crystal & space group & system & theory & ionisation energy [eV] \\
\hline
Cs2YbBr4 & I4/mmm & (112) surface, from the bulk band edges & ML-r2SCAN+rVV10 & 2.92 \\